BaRh2O4 in Fd-3m, (100) surface plane / ML-r²SCAN / valence band maximum below the vacuum level 3.01 eV